A fitted model's guesses for real and hypothetical materials (not simulated directly)

With ML-DFT-r2SCAN, we obtain for ZrIr4Mo5 (P4/mmm, #123) a free-carrier plasma frequency of 6.28 eV.